Predictions of a model fitted to DFT.

We ran ML-HSE06 on a (001)-oriented TiNF surface (space group Pmmn) (from the bulk band edges) and found that its IP is 7.3 eV.
We ran ML-r2SCAN on the (211) surface of Hf2Pt2InSb (space group I-42d) (from the bulk band edges) and found that its IP is 4.4 eV.
When a (001)-oriented Ag$_{3}$NiF$_{6}$ surface (space group P2$_{1}$/c) (from the bulk band edges) is calculated with ML-r2SCAN, the IP is 6.4 eV.
We ran ML-r²SCAN+U on a (152)-oriented surface of Hg$_{2}$VO$_{3}$(PO$_{4}$) (space group Imm2) (from the bulk band edges) and found that its IP is 7.5 eV.
When a (001)-oriented Ca$_{3}$La$_{2}$N$_{4}$ surface (space group Pnna) (from the bulk band edges) is calculated with ML-HSE06, the IP is 2.4 eV.
We ran ML-r2SCAN on the (010) surface of La2Pb2O7 (space group P-1) (from the bulk band edges) and found that its IP is 6.4 eV.
When a (100)-oriented Ca$_{2}$CrRe$_{2}$O$_{12}$ surface (space group C2/c) (from the bulk band edges) is calculated with ML-HSE06, the IP is 8.9 eV.
When a (130)-oriented Fr$_{2}$NbI$_{2}$Br$_{4}$ surface (space group Cm) (from the bulk band edges) is calculated with ML-HSE06, the IP is 5.7 eV.
We ran ML-r²SCAN+rVV10 on a (21$\bar{3}$1)-oriented La$_{3}$YTe$_{6}$ surface (space group R3) (from the bulk band edges) and found that its IP is 5.5 eV.
When the (110) surface of RbCs2SeF5 (space group P4/mbm) (from the bulk band edges) is calculated with ML-r2SCAN, the IP is 4.3 eV.
We ran ML-HSE06 on a (001)-oriented La$_{2}$N$_{2}$Te surface (space group C2/c) (from the bulk band edges) and found that its IP is 3.5 eV.
We ran ML-r2SCAN on a (010)-oriented YAl$_{4}$N$_{5}$ surface (space group Pca2$_{1}$) (from the bulk band edges) and found that its IP is 3.6 eV.